Output of a DFT surrogate for materials that may not exist (not simulated directly).

Formula, Theory, Remark, Predicted bandgap with tail states [eV]
"glassy TaSiLaON (14.6 at.% Ta, 11.2 at.% Si, 8.2 at.% La, 55.4 at.% O and 10.6 at.% N)", ML-r²SCAN, a learned potential made the glass, 3.13